Machine-learning estimates, not calculations

ML-estimated HSE06 gives the Lu_Hf substitutional defect immediately neighbouring K on the Hf sublattice in baddeleyite-type HfO2 a binding energy (positive if they attract) (K_Hf(-1) + Lu_Hf(-1) → K_Hf–Lu_Hf(-2)) of 0.2 eV. ML-estimated HSE06 predicts that Zn at a site normally held by B immediately neighbouring an interstitial C atom in hexagonal BN (remark: shallow levels aren't counted) has a transition level below conduction band (+1/0) of 3.54 eV. ML-estimated HSE06 gives the Mg_C substitutional defect immediately neighbouring Ge occupying one Si site in 4H-SiC (remark: shallow levels aren't counted) a +2/+1 level relative to the VBM of 0.62 eV. surrogate HSE06 predicts that one Mo atom in place of a host Ga atom directly beside a single La atom replacing Ga in wurtzite GaN (remark: shallow levels aren't counted) has a ε(+1/0) − E_V of 2.52 eV. estimated HSE06 predicts that potassium at an aluminum site next to a cobalt interstitial in wurtzite AlN (remark: shallow levels aren't counted) has a location of ε(+2/+1) above the valence band edge of 0.79 eV. ML-estimated HSE06 gives the Pd_Si-Te_Si complex in silicon a pair binding energy for a Fermi level at the conduction band's bottom of 1.36 eV. ML-estimated HSE06 gives the 0 state of Pd(i) in ZnTe (F-43m) (zinc-blende) an energy barrier for diffusion (excluding formation) of 0.4 eV. ML-HSE06 gives Ag on Ga's site next to interstitial Li in zinc-blende GaAs a Fermi-level-dependent binding energy at mid-gap of 0.85 eV. surrogate HSE06 predicts that a complex of one Cl atom in an interstitial position and a single Si atom replacing Ga at nearest-neighbour separation in zinc-blende GaSb (F-43m) (remark: shallow levels aren't counted) has an energy of the +2/0 transition above the valence band top of 0.13 eV. surrogate r²SCAN gives diffusion of interstitial vanadium in indium phosphide (InP) (F4̄3m) (zinc-blende, doubly positive) a migration barrier of 1.36 eV. ML-HSE06 predicts that C occupying one Al site in the first coordination shell of the Cl_i defect in corundum (Al2O3) (remark: shallow levels aren't counted) has a ε(+2/+1) − E_V of 2.53 eV. ML-HSE06 predicts that the 1NN complex of the Na_Ga substitutional defect with Cl substituting for O in β-Ga2O3 has a complex binding energy, Cl_O(+1) + Na_Ga(0) → Cl_O–Na_Ga(+1) of 0.82 eV.